Neural-network predictions for possibly hypothetical materials (not calculations):

## Ca3PdSn5 [#189]
ML-r2SCAN meta-GGA results
plasma frequency ωp: 4.15 eV

## Au3Os on an a-SiO2 substrate
ML-r2SCAN meta-GGA results
remark: a learned potential made the glass
unrelaxed work of separation: 0.09 J/m²

## HgxZn1−xS (x = 0.5)/In0.625Al0.375As0.375P0.625 heterojunction (substrate: Al0.875Ga0.125As(110))
ML-HSE06 with spin–orbit coupling results
remark: this method failed a lab check
band offset VBM(first layer) − VBM(second layer): -0.72 eV

## B14O [P3121], temperature: 300
ML-r2SCAN meta-GGA results
direction-averaged phonon thermal conductivity of the isotopically pure crystal at 300 K from the Boltzmann transport equation with r2SCAN: 73 W/mK

## La28YSc4Bi7Te24 [#69]
ML-r2SCAN meta-GGA results
modulus of elasticity in shear: 28.0 GPa

## a-Zn0.63Lu0.27La0.1Ox
ML-r2SCAN meta-GGA results
remark: a learned potential made the glass
static relative permittivity: 15.1

## largely disordered BaW on amorphous ZrO2
ML-r2SCAN meta-GGA results
remark: a learned potential made the glass; this method failed a lab check
Φm,eff: 3.47 eV

## BaZrS3 [Cmcm]
ML-r2SCAN meta-GGA results
compression modulus: 69 GPa

## a-Al0.65Ca0.35Ox
ML-r2SCAN+rVV10 results
remark: a learned potential made the glass
ΔE_form: -3.28 eV atom⁻¹

## Sr0.5Ca0.5TiO3/AgNbO3 on Ba0.5Sr0.5HfO3(001)
an ML model of a dielectric-dependent hybrid with spin–orbit coupling results
remark: this method failed a lab check
band offset CBM(second layer) − CBM(first layer): -0.61 eV

## Bi solute in Ag at 600 K
ML-r2SCAN meta-GGA results
intergranular segregation free energy: -0.33 eV

## O-Ti2NbAl, (110) surface
an ML model of the study of adsorption in HSE06+D4 (starting from r2SCAN's structures) results
hydrogen adsorption energy E_ads at the HSE06-D4 level: -1.17 eV

## Ga4SnS4 [#205]
ML-HSEsol results
static dielectric constant κ: 10.5

## ZrN [#225]
ML-r2SCAN, quasi-harmonic to first order results
αV/3 at 300 K (r2SCAN): 6.7 ppm/°C

## InxAl1−xP (x = 0.3125)/GaP heterojunction (substrate: GaP0.75Sb0.25(001))
ML-HSE06 with spin–orbit coupling results
remark: this method failed a lab check
band offset CBM(second layer) − CBM(first layer): 0.08 eV

## CdSe(110) (F-43m)/Cs2S(100) (Pnma) heterojunction
ML-r2SCAN+rVV10 with HSE06 band edges results
band offset VBM(film) − VBM(substrate): -0.86 eV